# Estimates from a network trained on simulations for real and hypothetical materials (not first-principles results)

Li2HgCl4 (P-42m) was studied in ML-r2SCAN+rVV10, where its hole effective mass mh* in the (001) plane equals 2.14 m_0.